Estimated by a model fitted to DFT

According to ML-HSE06, the nearest-neighbour configuration of a single Ta atom replacing Ti and the Co_i defect in anatase TiO2 in I41/amd has an association energy for Ta_Ti(+1) + Co_i(+1) → Ta_Ti–Co_i(+2) of -0.17 eV.

According to ML-HSE06, a nearest-neighbor pair of In in place of one La atom and Br replacing an O atom in hexagonal La2O3 has a fixed-charge binding energy for Br_O(+1) + In_La(-2) → Br_O–In_La(-1) of 1.09 eV.

At the ML-HSE06 level, the Ge_Hf-Mg_Zr pair in HfZrO4 in Pc (an ordered alloy) shows a binding energy (positive if they attract) (Ge_Hf(0) + Mg_Zr(-2) → Ge_Hf–Mg_Zr(-2)) of 0.27 eV.

According to estimated HSE06, the Nb_Hf-Ta_Hf complex in monoclinic HfO2 has an association energy for Nb_Hf(-1) + Ta_Hf(0) → Nb_Hf–Ta_Hf(-1) of 0.14 eV.